Estimates, from a fitted model

For each compound: ML-estimated band gap [eV]; ML-estimated Young's modulus [GPa]
CaLi2SnSe4: 2.2, 39.5
SrNa4(TbO3)2: 4.8, 113
Ag2ZnGeSe4 [I-42m, no. 121]: 1.5, 47.0
GaSb0.34As0.66: 0.9, 100
Sr2Cu4GeO8: 1.5, 118
AgBiSnSe3: 0.52, 42.9
Sb2Se2.7S0.3: 1.2, 35.2
Cd0.986Te0.1963S0.5587Bi0.259: 0.76, 40.9